crystal  symmetry  system  functional  remark  result
magnesium vanadium oxide Mg5VO6  P-3m1, trigonal  -  ML-r2SCAN, quasi-harmonic to first order  -  r²SCAN orientation-averaged coefficient of linear thermal expansion at room temperature 10.0 10⁻⁶/K
a-Al2O3/Ga3Ti interface, with 4.5 interfacial O atoms per nm²  -  -  ML-DFT (r2SCAN)  a learned potential made the glass  rigid work of separation 2.27 J m-2
stannite-type CuZn2GaS4  -  Li_{Zn}  ML-r2SCAN with HSE06 band edges  further charges may be stable  charge-state transition level (0/−) referenced to the VBM 0.25 eV
Mg3Au4Ga4 intermetallic  Immm, orthorhombic  (103) surface plane  ML-RPBE  -  energy of nitrogen adsorption with the revised Perdew–Burke–Ernzerhof (RPBE) functional 0.46 eV